Machine-learning estimates, not calculations

ML-predicted r2SCAN+rVV10 predicts that WN (10-12)/Ca<sub>4</sub>Bi<sub>2</sub>O (001) (remark: this method failed a lab check: work of separation) has a work of separation W<sub>sep</sub> of 1.6 J m-2. ML-predicted r2SCAN+rVV10 gives VIr<sub>3</sub> (111)/KO (111) (remark: this method failed a lab check: work of separation) a work of separation W<sub>sep</sub> of 0.7 J m-2. ML-predicted r2SCAN+rVV10 predicts that HfB<sub>2</sub> (11-20)/Tm (10-10) has a work of separation W<sub>sep</sub> of 4.5 J m-2. ML-predicted r2SCAN+rVV10 gives Fm-3m Al(111) on R-3 ZnGeO3(0001) (remark: this method failed a lab check: work of separation) a work of separation W<sub>sep</sub> of 1.1 J m-2. ML-predicted r2SCAN+rVV10 predicts that Pd (100)/Ni<sub>2</sub>B (101) has a work of separation W<sub>sep</sub> of 4 J m-2. ML-predicted r2SCAN+rVV10 gives YMg (100)/RuB<sub>2</sub> (110) a work of separation W<sub>sep</sub> of 3.4 J m-2. ML-predicted r2SCAN+rVV10 gives the corundum-structured In<sub>2</sub>O<sub>3</sub> (0001)/Ba (110) interface (remark: this method failed a lab check: a work of adhesion's change between two substrates) a work of separation W<sub>sep</sub> of 2.5 J m-2. ML-predicted r2SCAN+rVV10 gives TaSi<sub>2</sub> (10-10)/Ru<sub>2</sub>Si (001) a work of separation W<sub>sep</sub> of 4.5 J m-2. ML-predicted r2SCAN+rVV10 predicts that the Ca-terminated CaZrO<sub>3</sub> (010)/Co (0001) interface (remark: this method failed a lab check: a work of adhesion's change between two substrates) has a work of separation W<sub>sep</sub> of 1.2 J m-2. ML-predicted r2SCAN+rVV10 gives Zr<sub>5</sub>Al<sub>3</sub>C (10-10)/MnF<sub>2</sub> (100) (remark: this method failed a lab check: work of separation) a work of separation W<sub>sep</sub> of 2.1 J m-2. ML-predicted r2SCAN+rVV10 predicts that Ir<sub>2</sub>P (100)/ThIr<sub>5</sub> (0001) has a work of separation W<sub>sep</sub> of 5.2 J m-2. ML-predicted r2SCAN+rVV10 predicts that P42/mnm MoO2(001) on I4/mmm K2UO4(001) (remark: this method failed a lab check: work of separation) has a work of separation W<sub>sep</sub> of 0.8 J m-2. ML-predicted r2SCAN+rVV10 gives Fm-3m LiI(110) on I4/mmm Rb2HgO2(001) a work of separation W<sub>sep</sub> of 0.4 J m-2. ML-predicted r2SCAN+rVV10 predicts that TaS<sub>2</sub> (0001)/CuBS<sub>2</sub> (110) (remark: this method failed a lab check: work of separation) has a work of separation W<sub>sep</sub> of 0.3 J m-2. ML-predicted r2SCAN+rVV10 gives HoMg (100)/Ho (10-10) a work of separation W<sub>sep</sub> of 1.9 J m-2. ML-predicted r2SCAN+rVV10 predicts that ScVO<sub>4</sub> (101)/CuInSe<sub>2</sub> (101) has a work of separation W<sub>sep</sub> of 0.4 J m-2. ML-predicted r2SCAN+rVV10 predicts that P42/ncm AuI(001) on I4/mmm BaO2(001) has a work of separation W<sub>sep</sub> of 0.3 J m-2. ML-predicted r2SCAN+rVV10 gives Fe<sub>3</sub>O<sub>4</sub> (111)/TiAl (101) a work of separation W<sub>sep</sub> of 3.1 J m-2. ML-predicted r2SCAN+rVV10 gives CsAu (110)/OsSb<sub>2</sub> (010) a work of separation W<sub>sep</sub> of 0.8 J m-2. ML-predicted r2SCAN+rVV10 gives Fm-3m Co(111) on Fd-3m MgCu2(111) a work of separation W<sub>sep</sub> of 3.6 J m-2. ML-predicted r2SCAN+rVV10 predicts that ZrSi<sub>2</sub> (001)/Ni<sub>2</sub>Ge (100) has a work of separation W<sub>sep</sub> of 3.2 J m-2. ML-predicted r2SCAN+rVV10 predicts that I4/mmm Y2BiO2(001) on Pbam Bi2Al4O9(010) (remark: this method failed a lab check: work of separation) has a work of separation W<sub>sep</sub> of 1.4 J m-2. ML-predicted r2SCAN+rVV10 gives tetragonal BaTiO<sub>3</sub> (210)/RbHoSe<sub>2</sub> (10-14) a work of separation W<sub>sep</sub> of 1.3 J m-2. ML-predicted r2SCAN+rVV10 gives Pm-3n Cr3Si(100) on P-3m1 Ni2In3(01-11) a work of separation W<sub>sep</sub> of 2.9 J m-2.